Estimated by a model fitted to DFT

Q: What does estimated r²SCAN+rVV10 give for I41/amd MoB(001) on P63/mmc Ti3AlC2(0001)?
A: The work of separation (WoS) is 5.19 J m⁻².

Task: estimate the estimated r²SCAN+rVV10 result for an Y$_{2}$C$_{3}$(100) (I$\bar{4}$3d)/KMgH$_{3}$(100) (Pm$\bar{3}$m) stack (remark: this method failed a lab check: work of separation).
Answer: work of separation (WoS) 0.79 J m⁻²

Q: What does estimated r²SCAN+rVV10 give for a Ta$_{2}$N(11$\bar{2}$$\bar{1}$) (P$\bar{3}$1m)/Hf$_{2}$Ge(112) (I4/mcm) stack?
A: The work of separation (WoS) is 3.58 J m⁻².

Task: estimate the estimated r²SCAN+rVV10 result for I4/mcm Pt3Ge(112) on Fm-3m Al(100).
Answer: work of separation (WoS) 3.93 J m⁻²

Task: estimate the estimated r²SCAN+rVV10 result for a WS$_{2}$(0001) (P6$_{3}$/mmc)/SrZn$_{2}$As$_{2}$(10$\bar{1}$1) (P$\bar{3}$m1) stack.
Answer: work of separation (WoS) 0.41 J m⁻²

Q: What does estimated r²SCAN+rVV10 give for La(001) on SrMoO$_{4}$(001) (remark: this method failed a lab check: a work of adhesion's change between two substrates)?
A: The interfacial cleavage energy is 1.36 J m⁻².

Q: What does estimated r²SCAN+rVV10 give for a Fe$_{3}$Al(100) (Fm$\bar{3}$m)/LuPO$_{4}$(110) (I4$_{1}$/amd) stack (remark: this method failed a lab check: work of separation)?
A: The work of separation (WoS) is 1.06 J m⁻².

Q: What does estimated r²SCAN+rVV10 give for Pd(001) on SrO(110) (remark: this method failed a lab check: a work of adhesion's change between two substrates)?
A: The interfacial cleavage energy is 1.57 J m⁻².

Task: estimate the estimated r²SCAN+rVV10 result for an AlB$_{2}$(10$\bar{1}$2) (P6/mmm)/Ca$_{4}$P$_{2}$O(101) (I4/mmm) stack (remark: this method failed a lab check: work of separation).
Answer: work of separation (WoS) 1.22 J m⁻²

Task: estimate the estimated r²SCAN+rVV10 result for a MoS$_{2}$(0001) (R3m)/RbLuO$_{2}$(10$\bar{1}$4) (R$\bar{3}$m) stack.
Answer: work of separation (WoS) 0.46 J m⁻²

Task: estimate the estimated r²SCAN+rVV10 result for a SrZrO$_{3}$(100) (Pm$\bar{3}$m)/BN(0001) (P6$_{3}$/mmc) stack.
Answer: work of separation (WoS) 0.47 J m⁻²

Q: What does estimated r²SCAN+rVV10 give for a BaSe(100) (Fm$\bar{3}$m)/HfPdSn(100) (F$\bar{4}$3m) stack?
A: The work of separation (WoS) is 1.4 J m⁻².